# Output of a DFT surrogate for materials that may not exist (not simulated directly)

crystal & space group & system & functional & remark & result \\
\hline
Sb2BeSnTe4 & I-42m & (102) surface & ML-r2SCAN+rVV10 & - & surface energy 0.32 J/m² \\
SrSi contact on Ge(110) & - & - & ML-r2SCAN with HSE06 band edges & this method failed a lab check & electron barrier 0.59 eV \\